Surrogate-model predictions

ML-predicted HSE06 run on o-HfO2 (Pca2_1), nearest-neighbor Fe_Hf–Te_O pair finished: binding energy (positive if they attract) (between neutral defects) = 1.94 eV